Surrogate-model predictions

With estimated HSE06, we obtain for substitutional Se on the O sublattice next to a vacant Mg site in rock-salt MgO a binding energy (positive if they attract) (Fermi level at mid-gap) of 1 eV.
With estimated HSE06, we obtain for interstitial Cu next to interstitial Li in monoclinic HfO2 (P21/c) a pair binding energy at total charge 0 of 0.67 eV.
With surrogate HSE06, we obtain for a complex of substitutional Fe on the In sublattice and In replacing an O atom in InGaZnO4 (P2/m) (an ordered alloy) a binding energy (attraction positive) for Fe_In(0) + In_O(+1) → Fe_In–In_O(+1) of 1.46 eV.
With ML-HSE06, we obtain for a Ti atom occupying a B site paired with an extra, interstitial Li atom in cubic BN (remark: shallow levels aren't counted) a position of the 0/-1 level above the VBM of 5.61 eV.
Calculations on Si in place of one Ti atom beside Be in place of one Ti atom in anatase TiO2 with ML-predicted HSE06 yield an energy gain upon Be_Ti(+1) + Si_Ti(0) → Be_Ti–Si_Ti(+1) of 0.69 eV.
Calculations on an interstitial Fe atom with Cl substituting for C as its nearest neighbour in 4H-SiC with surrogate HSE06 yield a complex binding energy for total charge 0 of 1.04 eV.
With ML-predicted HSE06, we obtain for an interstitial Cr atom in the first coordination shell of Ge on the Ga sublattice in zinc-blende GaAs (remark: shallow levels aren't counted) a ε(+2/+1) measured down from the conduction band edge of 0.75 eV.
Calculations on the V_C-K_i pair in C (Fd-3m) with surrogate HSE06 yield an energy released by the reaction v_C(-1) + K_i(+1) → v_C–K_i(0) of 4.7 eV.
Calculations on Al on Ga's site next to Zr on Ga's site in wurtzite GaN with ML-estimated HSE06 yield a fixed-charge binding energy for Al_Ga(0) + Zr_Ga(+1) → Al_Ga–Zr_Ga(+1) of 0.01 eV.
Calculations on the nearest-neighbour configuration of a single Al vacancy and one Lu atom in place of a host Al atom in zinc-blende AlAs with estimated HSE06 yield a pair binding energy (Lu_Al(0) + v_Al(0) → Lu_Al–v_Al(0)) of 0.33 eV.
Calculations on P on Ge's site next to interstitial Ni in alpha-Ge with ML-predicted HSE06 yield a E_B (neutral) of 0.02 eV.
Calculations on a complex of carbon substituting for aluminum and a beryllium atom at an interstitial site in sapphire (Al2O3) with ML-predicted HSE06 (remark: shallow levels aren't counted) yield a thermodynamic charge transition level (-1/-2) from the valence band of 6.33 eV.
Calculations on vanadium hopping between interstitial positions in bulk 2H-tungsten diselenide (P6_3/mmc, no. 194) (+1 charge state) with surrogate DFT-r2SCAN yield a migration barrier of 1.27 eV.
With estimated HSE06, we obtain for substitutional Y on the Al site immediately neighbouring In substituting for Al in wurtzite AlN (P63mc) a Fermi-level-dependent binding energy at the valence band's top of -0.07 eV.
With surrogate HSE06, we obtain for the first-neighbour pair formed by K substituting for Zr and substitutional Mg on the Zr site in baddeleyite (ZrO2) a binding energy of the -5 complex of -0.64 eV.
Calculations on the complex formed by a vanadium interstitial and a Cr interstitial in diamond cubic Si (Fd-3m, #227) with surrogate hybrid DFT (HSE06) yield a binding energy (positive if they attract) (Cr_i(+1) + vanadium_i(+1) → Cr_i–vanadium_i(+2)) of 0.33 eV.
With surrogate r2SCAN, we obtain for Ni hopping via vacancies in TaC (Fm-3m) (rock-salt, on C's site, paired with a vacancy of C) an energy barrier for diffusion (excluding formation) of 4.1 eV.
Calculations on S on O moving with a neighbouring V_O with charge +2 in LiTaO3 (rhombohedral) with ML-predicted r2SCAN yield a migration barrier of 2.03 eV.
Calculations on Ca occupying one Ge site paired with substitutional N on the O site at nearest-neighbour distance in rutile GeO2 with surrogate HSE06 yield an energy gain upon Ca_Ge(-2) + N_O(0) → Ca_Ge–N_O(-2) of -0.18 eV.
Calculations on vacancy-mediated Ti_Cd (V_Cd partner) in charge state -1 in CdTe (F-43m) (zinc-blende) with ML-predicted r2SCAN yield a kinetic barrier to long-range diffusion of 1.35 eV.
With ML-predicted HSE06, we obtain for a single Nb atom replacing W as a nearest neighbour of the Li interstitial in 2H-WS2 a complex binding energy with E_F at the conduction band's bottom of 0.46 eV.
With surrogate HSE06, we obtain for a nearest-neighbor pair of phosphorus replacing an indium atom and a F_P substitution in zinc-blende InP (F-43m) a binding energy for all-neutral constituents of 1.83 eV.
Calculations on a complex of a single W atom replacing Si and an interstitial Cu atom at nearest-neighbour separation in orthorhombic Si2N2O with estimated HSE06 yield an energy released by the reaction W_Si(0) + Cu_i(-1) → W_Si–Cu_i(-1) of 1.45 eV.
Calculations on Sb atom at an interstitial site in charge state +1 in fluorite CaF2 with estimated r2SCAN yield a migration enthalpy of 1.21 eV.